Surrogate-model predictions

{"compound": "Co2B(101)/YPo(100) interface", "method": "ML-r2SCAN+rVV10", "work of separation [J m⁻²]": 2.35}
{"compound": "Co2FeAl(111)/Ge(100) interface", "method": "ML-r2SCAN+rVV10", "remark": "this method failed a lab check: work of separation", "work of separation [J m⁻²]": 3.52}